| Formula | Symmetry | Method | Result |
|---|---|---|---|
| solid solution of thallium in copper at a temperature of 400 K | - | ML-DFT-r2SCAN | GB segregation free energy -0.77 eV |
| CsAuIn4 | P4/nmm | ML-r2SCAN+rVV10 | unscreened plasma frequency 4.61 eV |